These notes report only estimates from a machine-learned model of what the named methods would give, not calculations or measurements. Some random noise has been added.

Estimated HSE06 | the complex formed by an As dopant on an O site and a Ba dopant on a Zn site in wurtzite ZnO (No. 186) | binding energy (positive if they attract) (between neutral defects) | -0.6 eV
The estimated HSE06 prediction for the binding energy of the complex (neutral pair from neutral constituents, positive if bound) of the La-Be pair (La_{Si}–Be_{Si}) in silicon (Si) is 1.9 eV.
Using estimated HSE06, we find that the binding energy (neutral defects, positive = bound) for a complex of silicon-site bismuth and silicon-site bismuth in zinc-blende Si0.5Ge0.5 (ordered alloy) is 0.3 eV.
With estimated HSE06, the pairing energy for neutral pair from neutral constituents (> 0 is attractive) for Mn_Si–v_Ge in zinc-blende GeSi (ordered alloy phase) is 1.5 eV.
Evaluating the relaxed interfacial work of separation for β-gallia-structured Ga2O3(100) covered first with carbon at a coverage of 3/4 ML and then with Pt(111) (remark: this method failed a lab check: a work of adhesion's change between two substrates) with estimated r²SCAN+rVV10 gives 0.4 J/m2.
We report the estimated HSE06 association energy (neutral defects, isolated defects minus complex) for the complex formed by Ta at an interstitial site and a vanadium substitutional on Ge in zinc-blende Si0.5Ge0.5 (ordered alloy structure) as about 2.2 eV.
The estimated HSE06 result for the binding energy (positive if they attract) (between neutral defects) of a N–F defect pair (Nᵢ–Fᵢ) in zinc telluride is 1.6 eV.
The estimated HSE06 number for the E_bind for neutral pair from neutral constituents (isolated defects minus complex) of P on Se's site next to interstitial Cu in 2H-WSe2 (P63/mmc) is about 1.69 eV.
The estimated HSE06 E_bind (neutral pair from neutral constituents, positive if bound) for a pair made of interstitial platinum and a substitutional yttrium atom (Pt(i)–Y(Si)) in silicon (Si) is 2.6 eV.
Within the estimated r2SCAN approximation, the bulk-to-interface segregation energy for one platinum atom in an interstitial position at the Si(111) face beneath a layer of La4Rh3 (relaxed from COD 1541074) (remark: an idealized interface) takes the value -1.97 eV.
The pair binding energy for neutral defects (positive means attraction) that estimated HSE06 assigns to an arsenic-on-silicon substitution complexed with an oxygen interstitial (As_Si–O_i) in zinc-blende Si0.5Ge0.5 (ordered alloy) is 0.4 eV.
For a system consisting of interstitial fluorine added to the vacancy-centred BV cluster in diamond-cubic Ge (Fd-3m), the estimated HSE06 neutral-interstitial binding energy is about 2.9 eV.
Method: estimated HSE06; property: pairing energy for neutral defects (isolated defects minus complex); structure: the complex formed by a nickel-for-germanium substitution and sulfur in an interstitial position in zincblende SiGe (an ordered alloy); value: about 1.1 eV.
For the interface between Zn(0001) and C-terminated WC(0001) containing a sheet density of 3.9e14 oxygen atoms per cm² (remark: not checked against measurements), the estimated r2SCAN work of separation (relaxed, with the impurity staying on whichever surface gives the lower energy) is 2.9 J/m2.
